Rough figures, taken from calculations and perturbed at random.

For N in place of As at the interface of In0.5Al0.5As on In0.5Ga0.5As(001) (1.44×10¹⁴ per cm²), the approximate r2SCAN meta-GGA band offset shift (In$_{0.5}$Al$_{0.5}$As − In$_{0.5}$Ga$_{0.5}$As) is about 0.0 eV.
The table lists the approximate HSE06 hybrid DFT association energy (neutral pair from neutral constituents, positive = bound) for a complex of tantalum on the hafnium site and yttrium on the zirconium site (Ta$_{\mathrm{Hf}}$–Y$_{\mathrm{Zr}}$) in monoclinic HfZrO$_{4}$ (#7, an ordered alloy) as 4.5 eV.
The conduction band offset (BeS relative to ZnCN$_{2}$) obtained with approximate r²SCAN+rVV10 with HSE06 band edges for a BeS(110)/ZnCN$_{2}$(110) heterostructure is about 0.17 eV.
If approximate HSE06 hybrid DFT is used for Al_Ge or Al_Si at the Si$_{0.5}$Ge$_{0.5}$/Si(001) interface (1.69×10¹⁴ per cm²) (remark: the alloy is an ordered stand-in), the resulting dopant segregation energy (interface minus Si bulk) is -0.35 eV.
With exchange and correlation described by approximate r2SCAN meta-GGA, the association energy (Ge$_{\mathrm{Al}}$[+] + V$_{\mathrm{Al}}$[-] -> (Ge$_{\mathrm{Al}}$-V$_{\mathrm{Al}}$)[0], positive = bound) for a complex of germanium on the aluminum site and an aluminum monovacancy (Ge$_{\mathrm{Al}}$–V$_{\mathrm{Al}}$) in w-AlN (remark: v_Al can rearrange into a lower defect) is about 0.75 eV.
According to approximate r2SCAN meta-GGA, the segregation energy from bulk Si$_{0.5}$Ge$_{0.5}$ for Pb in place of Ge or Si at the interface of Si0.5Ge0.5 on Ge(001) (1.55×10¹⁴ per cm²) (remark: the alloy is an ordered stand-in) equals -0.12 eV.
